Machine-learning estimates, not calculations

## wurtzite GaN [P63mc], missing N atom beside F replacing a N atom
ML-estimated HSE06 results
complex binding energy, F_N(0) + v_N(-1) → F_N–v_N(-1): 0.88 eV

## beta-Ga2O3 [C2/m], single N atom replacing O directly beside Cu at a site normally held by Ga
ML-HSE06 results
remark: shallow levels aren't counted
location of ε(+5/+4) above the valence band edge: 0.4 eV

## HfZrO4 [Pc], Cd on Zr's site next to W on Hf's site, an ordered alloy
ML-HSE06 results
remark: shallow levels aren't counted
transition level above valence band (-2/-3): 4.98 eV

## wurtzite AlN, nearest-neighbour pair of the Sr-on-Al substitution and Y occupying one Al site
ML-HSE06 results
remark: shallow levels aren't counted
+1/0 thermodynamic level (from VBM): 0.78 eV

## zircon, ZrSiO4, S at a site normally held by O immediately neighbouring Hf occupying one Si site
surrogate HSE06 results
binding energy (positive if they attract) (Hf_Si(0) + S_O(0) → Hf_Si–S_O(0)): -0.05 eV

## theta-Al2O3, substitutional Y on the Al site in the first coordination shell of F substituting for O
estimated HSE06 results
binding energy (positive if they attract) (Fermi level at mid-gap): 0.37 eV

## zinc-blende GaAs, Mg on Ga's site next to interstitial Na
estimated HSE06 results
neutral complex dissociation energy: 1.74 eV

## ZnO, Sc atom at an interstitial site, q = +3, wurtzite
estimated r2SCAN results
hopping barrier for long-range diffusion: 1.08 eV

## zinc-blende CdTe, first-neighbour pair formed by the Nb-on-Cd substitution and the V_Te defect
surrogate HSE06 results
remark: shallow levels aren't counted
location of ε(+1/0) above the valence band edge: 1.21 eV

## β-Si3N4, one Cd atom in place of a host Si atom paired with C occupying one Si site at nearest-neighbour distance
estimated HSE06 results
remark: shallow levels aren't counted
transition level for +1/0 relative to the VBM: 0.34 eV

## diamond cubic Si, Ga atom occupying a Si site paired with a N_i interstitial
surrogate HSE06 results
binding energy (positive if they attract) (Ga_Si(-1) + N_i(+1) → Ga_Si–N_i(0)): 0.93 eV

## Ge, +1 state of Co on Ge moving with a neighbouring V_Ge, diamond-cubic
ML-r2SCAN results
migration barrier: 0.95 eV

## monoclinic ZrO2, extra Co atom between lattice sites with one K atom in place of a host Zr atom as its nearest neighbour
ML-predicted HSE06 results
neutral complex dissociation energy: 5.64 eV

## cubic Y2O3 [Ia-3], Zn on Y's site next to interstitial Be
ML-estimated HSE06 results
remark: shallow levels aren't counted
+2/+1 level, VBM-referenced: 0.42 eV

## wurtzite BeO, complex of Si in place of one O atom and a F_i interstitial
estimated HSE06 results
remark: shallow levels aren't counted
+5/+3 level, VBM-referenced: 0.92 eV

## diamond, H_i interstitial beside a Be_i interstitial
surrogate HSE06 results
energy released by the reaction Be_i(+1) + H_i(0) → Be_i–H_i(+1): 1.36 eV